Estimates, from a fitted model

Columns: ML-estimated energy gap [eV]; ML-estimated Debye temperature [K]; ML-estimated thermal conductivity k [W/(cm K)]
HgHBr: 3.69, 110, 0.0074
(NCs4)2S2O7: 3.17, 140, 0.0059
S4P3F9: 4.91, 190, 0.0181
Cu1.85Zn0.66Cd0.44Sn0.3Ge0.7S4.1: 1.81, 310, 0.0193
Sr1.1206Ba0.6034H2.447Cl: 3.45, 290, 0.0172
In0.7Sn0.3Bi2Te4: 0.28, 150, 0.0058
Cd3Se2.97Ru0.03O10: 4.40, 300, 0.0187
Na0.3K0.7Ag3Te2: 0.80, 140, 0.00255